{"compound": "strontium hafnate/SrSn0.75Hf0.25O3, (001) orientation, at the in-plane lattice constant of KTaO3", "method": "an ML model of a dielectric-dependent hybrid+SOC", "remark": "this method failed a lab check", "band offset VBM(SrHfO3) − VBM(SrHf0.25Sn0.75O3) [eV]": 0.2}